- a-Ba0.71Si0.29O1.29: ML-r²SCAN+rVV10 (remark: a learned potential made the glass) dens. 4.97 g/cm^3